Values estimated by a neural network for possibly hypothetical materials (not calculations).

When Hf3 Ir2 Sc1 (space group #26) is calculated with ML-r²SCAN, the θ_D is 225 K.